Estimated by a model fitted to DFT

compound	method	work of separation W_sep [J/m^2]
P63/mmc Lu(0001) on Pnma IrSi(101)	surrogate r2SCAN+rVV10	4.09